Estimated by a model fitted to DFT

Q: What does ML-estimated HSE06 give for a defect pair of a Mg substitutional on In and Li at an interstitial site (Mg_In–Liᵢ) in bixbyite indium oxide (remark: shallow levels aren't counted)?
A: The (+1/0) CTL above the VBM is 0.37 eV.

Q: What does ML-predicted HSE06 give for migration of the N interstitial in zircon-type hafnium silicate in I4₁/amd (q = +1)?
A: The migration barrier is 2.13 eV.